ML estimates for possibly hypothetical materials (not calculations):

Formula, Symmetry, Method, E-modulus [GPa]
S4At2O15, P1, ML-DFT-r2SCAN, 28.0
RbGaH3, Imm2, ML-DFT-r2SCAN, 18.4
TaZnF, Fddd, ML-DFT-r2SCAN, 140
MnFe14Rb, Cmmm, ML-DFT-r2SCAN, 89
Ba2BRuO6, Fm-3m, ML-DFT-r2SCAN, 218
NiSiTe3, C2/m, ML-r2SCAN+rVV10, 33.6
Ca3AgAu2In3, P-62m, ML-DFT-r2SCAN, 63
Ba9Nb2(N3)N9, P-1, ML-DFT-r2SCAN, 69
CoPtBi4, P4/mmm, ML-r2SCAN+rVV10, 72
Sc6Hf5Re3N16, Amm2, ML-DFT-PBEsol, 382
Dy2Y2Hg3, I4/mmm, ML-r2SCAN+rVV10, 81
Ba3Sc2S6, C2/c, ML-r2SCAN+rVV10, 65
MgV4, I4/mmm, ML-DFT-r2SCAN, 123
Li(BF6)F, Imma, ML-DFT-r2SCAN, 17.0
Bi3ScGe3O12, Pc, ML-DFT-r2SCAN, 105
Mn2NiMoO6, P1, ML-r2SCAN+U, 166
K2Pd2As2OS7, P21, ML-r2SCAN+U+rVV10, 24.8
YbCoAg5, P4/mmm, ML-DFT-r2SCAN, 77
Eu3AuSe6, P-1, ML-DFT-r2SCAN, 46.1
Tb4Y6S15, Imma, ML-r2SCAN+rVV10, 87
Ca2LaN2, R-3m, ML-r2SCAN+rVV10, 46.2
RaSiH6, R-3m, ML-DFT-r2SCAN, 56
MnPtHfO6, P42nm, ML-r2SCAN+U+rVV10, 249
Ta3Sn2C2, R-3m, ML-DFT-r2SCAN, 166